Neural-network predictions (not simulated directly)

We ran ML-DFT (r2SCAN) on monoclinic C4 In1 Ir6 Nb3 O10 (#11) and found that its predicted band gap Eg is 0.00 eV.

We ran ML-PBEsol + spin-orbit coupling on tetragonal Cu1 Ir1 Sn4 (#97) and found that its bulk resistivity at room temperature is 36.4 μΩ cm.

When Pd(111) bonded to baryte-structured BaSO₄(001) is calculated with ML-r2SCAN+rVV10 with HSE06 band edges, the Schottky barrier Φn is 4.71 eV.

We ran ML-r2SCAN+rVV10 on the Pd(111)–ZrS₂ monolayer interface and found that its unrelaxed interfacial cleavage energy is 1.60 J/m².

We ran ML-r2SCAN+rVV10 with HSE06 band edges on Rh(111) bonded to scheelite-structured LiYF₄(101) and found that its Schottky barrier Φn is 4.65 eV.

When triclinic H8 K2 Mg1 N4 (111̄) (#2) is calculated with ML-r2SCAN+rVV10, the γ_surf is 0.23 J/m².

When AlAs0.75P0.25/Hg0.625Zn0.25Mg0.125S on GaAs(001) is calculated with ML-HSE06 + spin-orbit coupling (remark: this method failed a lab check), the conduction band discontinuity ΔEc (positive if higher in the second layer) is -1.05 eV.

We ran ML-DFT (r2SCAN) on orthorhombic Ga22 Mo5 (#43) and found that its predicted band gap Eg is 0.00 eV.

We ran ML-DFT (r2SCAN) on the interchange of one Si atom and one Hf atom in tetragonal Co1 Hf4 Si1 (#97) (charge: 0) and found that its energy required to interchange two atoms on nearby lattice sites is 2.72 eV.

When tetragonal Al2 F11 Sr2 Tl1 (#139) is calculated with ML-DFT (r2SCAN), the mh is 5.4 m_e.

We ran ML-r2SCAN+D3 on amorphous Se26Ga12S62 (remark: a learned potential made the glass) and found that its formation energy per atom (ΔEf) is -0.11 eV atom⁻¹.

We ran ML-DFT (r2SCAN) on rhombohedral Br2 C1 O6 Pr2 Ta1 (#166) and found that its mh is 4.8 m_e.

We ran ML-DFT (r2SCAN) on amorphous silicon lanthanum oxynitride (Si₀.₇₆La₀.₂₄O₀.₈₀₇N₀.₇₁₅) (remark: a learned potential made the glass) and found that its low-frequency dielectric constant is 11.6.

When Ti(0001) bonded to bismite-structured Bi₂O₃(010) is calculated with ML-r2SCAN+rVV10 with HSE06 band edges, the Schottky barrier Φn is 1.11 eV.

We ran ML-DFT (r2SCAN) on the (0001) surface of Ca2PdAg6 (P-3m1) and found that its γ_surf is 0.85 J/m².

We ran ML-r2SCAN+rVV10 on the (20-1) surface of Mg3Bi2Po (C2/m) and found that its work function φ is 4.22 eV.

We ran ML-DFT (r2SCAN) on monoclinic Ag2 Bi1 O4 (#10) and found that its intraband plasma frequency is 1.86 eV.

When monoclinic K₂Zn(NO₄)₂·6H₂O (#14) is calculated with ML-DFT (r2SCAN), the formation energy per atom is -1.08 eV atom⁻¹.

We ran ML-r2SCAN+rVV10 on a-Si₀.₄₇La₀.₃₇Ti₀.₁₆O₁.₈₁ (remark: a learned potential made the glass) and found that its formation energy per atom (E_form) is -3.36 eV atom⁻¹.

When orthorhombic Ce4 S2 Zn1 (011) (#63) is calculated with ML-DFT (PBEsol), the γ_surf is 0.98 J/m².

We ran ML-DFT (r2SCAN) on amorphous silicon strontium oxynitride (Si₀.₆₄Sr₀.₃₆O₁.₁₁₃N₀.₃₅₁) (remark: a learned potential made the glass) and found that its predicted band gap including tail states is 3.39 eV.

We ran ML-DFT (r2SCAN) on rhombohedral Hg5 Y2 (0001) (#166) and found that its γ_surf is 0.60 J/m².

We ran ML-DFT (r2SCAN) on Ba12Ag5Pt4Au9 (P-3) and found that its intraband plasma frequency is 2.01 eV.

When Ag(111) bonded to bixbyite-structured Y₂O₃(110) is calculated with ML-r2SCAN+rVV10 with HSE06 band edges, the Schottky barrier Φn is 2.78 eV.